Estimated by a model fitted to DFT

| Crystal | Method | Work per unit area to separate the interface into two free surfaces [J m⁻²] |
|---|---|---|
| Pmmn Cu3Al(100) on top of P6_3/mmc Ru(10-11) | ML-estimated r2SCAN+rVV10 | 4.22 |